Estimates, from a fitted model

# ML-estimated electronic dielectric constant; ML-estimated forbidden gap [electron-volts]
Zr3As2F22 | 1.97, 7.14
As0.07P0.93 | 10.0, 0.45
BeSiSb2 | 11.6, 1.17
ZnMgEu2Se4 | 6.1, 2.17
KAl(CN)4 | 2.07, 7.31
Cd0.85Zn0.15O | 5.1, 2.54
Li3Tl2Br5 | 3.81, 4.03
Co3SeI6Br4 | 5.9, 1.60
Hf0.99Zr0.01F4 | 2.43, 8.77
Ag2CoSe2O8 | 3.58, 2.62
Pb3As2S6 | 9.1, 1.74
LiTaGeTe5 | 12.7, 0.49
In5Eu3O12 | 4.16, 3.10
Te3F2 | 8.7, 1.65
Bi4Fe3Cr6Te18 | 19.0, 0.08
Ga2EuCsS5 | 4.82, 2.09
Ag0.94Cu0.06GaS2 | 5.8, 2.62
MnBi0.1Sb1.9Te4 | 30.2, 0.17
Li2Sr2Rb3H9 | 3.02, 4.38
LiS2Rh | 10.1, 1.09
Ga0.96In0.04S | 6.5, 2.50
MgAs2 | 8.7, 1.58
Dy2Pt2O7 | 6.0, 2.02
WCr2Ca3O9 | 4.98, 1.98